We used a machine-learned model to estimate what the named method would give for every value below; these are not calculations or measurements. Some random noise has been added.

Estimated pairwise binding energy for the defect formed when the Al vacancy captures an interstitial Co atom in zinc-blende AlAs (remark: all defects neutral) (ML-HSE06): 4.54 eV.
Q: What is the ML-r2SCAN bulk-to-interface segregation energy for the Rh2Ge (Co2Si type)/Ge(111) heterointerface hosting interstitial Cl (remark: an idealized interface)? A: -2.3 eV.
The ML-HSE06 prediction for the neutral binding energy (referenced to the two isolated neutral defects, positive if pairing is favoured) of Al2O3 (C2/m) with Cl occupying one O site sitting right next to the In-on-Al substitution is 0.88 eV.
For the N interstitial paired with one Li atom in place of a host Ga atom at nearest-neighbour distance in β-Ga2O3, the ML-HSE06 pairing energy (isolated neutral defects minus neutral pair, positive if bound) is about 3.61 eV.
Property: interfacial work of separation (both surfaces relaxed, impurity retained by the one that binds it more strongly); system: Ba(110) deposited over 6.3 atoms of C per square nanometre on TaN-ended Ta2N(10-11) (ε-Fe2N structure) (remark: not checked against measurements); ML-r2SCAN value: 1.6 J/m2.
